Surrogate-model predictions

[ML-estimated r2SCAN+rVV10] hexagonal YCu5(10-10)/orthorhombic Rh2O3(100) interface (remark: this method failed a lab check: work of separation): separation work = 3.94 J/m²
[ML-estimated r2SCAN+rVV10] P63/mmc Be(10-10) on Fd-3m LiZn(110): separation work = 2.45 J/m²
[ML-estimated r2SCAN+rVV10] orthorhombic IrGe(101)/tetragonal W2B(101) interface: separation work = 4.3 J/m²
[ML-estimated r2SCAN+rVV10] cubic Au(100)/monoclinic As2S3(010) interface (remark: this method failed a lab check: work of separation): separation work = 0.6 J/m²